All results below come from a machine-learned surrogate that estimates what the named method would give; none is a calculation or measurement. Some random noise has been added.

For the pair stabilization energy (energy saved by combining two neutral defects into a neutral complex) for rock-salt MgO containing an interstitial Pt atom and an extra Cl atom between lattice sites as nearest neighbours, the estimated HSE06 value is about 4.4 eV.
Within the estimated r2SCAN approximation, the work of separation (relaxed, with the impurity staying on whichever surface gives the lower energy) for a layer of Ru(0001) on a substrate of LiF(001) (rock salt structure) with 3.5e14 B atoms per square centimetre sandwiched between them (remark: not checked against measurements) takes the value about 0.5 J/m2.
For Ta on the Si sublattice with interstitial Cu as its nearest neighbour in SiGe (remark: all defects neutral), we find the estimated HSE06 defect-defect binding energy to be about 0.93 eV.
Q: What is the estimated r2SCAN+rVV10 relaxed work of separation (cost per unit area of detaching the film, with the impurity on the more favourable face) for the TiN(001)/baddeleyite-type HfO2(111) junction incorporating O at an areal density of 10.3 nm^-2 (remark: this method failed a lab check: a work of adhesion's change between two substrates)? A: 1.27 J/m².
In this work, the defect-pair binding energy (all species neutral, positive for attraction) for quartz-type GeO2 containing a single P atom replacing O and the C interstitial as nearest neighbours at the estimated HSE06 level is about 2.4 eV.
In this work, the relaxed interfacial work of separation for the In(101)/rhombohedral MoB2-type MoB2(10-14) interface after the addition of H at 1/2 monolayer coverage (remark: not checked against measurements) at the estimated r2SCAN level is 1.0 J/m2.
With exchange and correlation described by estimated r2SCAN+rVV10, the work of separation for the Co(0001)/Ti-ended Ti5Si3(0001) (Mn5Si3 structure) interface with an amount of N equivalent to 0.56 ML (remark: this method has passed no lab check, and failed one on pairs that react) is 2.33 J/m2.
For the NiAl(110)-on-olivine-type BeAl2O4(100) interface carrying F at an areal density of 3.1 nm^-2 (remark: this method failed a lab check: a work of adhesion's change between two substrates), the estimated r2SCAN+rVV10 relaxed work of separation (cost per unit area of detaching the film, with the impurity on the more favourable face) is 1.6 J/m².
